Machine-learning estimates, not calculations

Q: What does ML-estimated HSE06 give for P in place of one B atom paired with an extra, interstitial Na atom in c-BAs?
A: The reaction energy gain for P_B(0) + Na_i(+1) → P_B–Na_i(+1) is 0.45 eV.